Compound; Space group; Method; Shear modulus of elasticity [GPa]
orthorhombic Ag6Au5Bi; Cmmm, #65; ML-r²SCAN; 20